Surrogate-model predictions

Crystal & Functional & Work per unit area to separate the interface into two free surfaces [J/m²] \\
\hline
trigonal HfSe$_{2}$(0001)/orthorhombic Au$_{2}$O$_{3}$(010) & estimated r2SCAN+rVV10 & 0.86 \\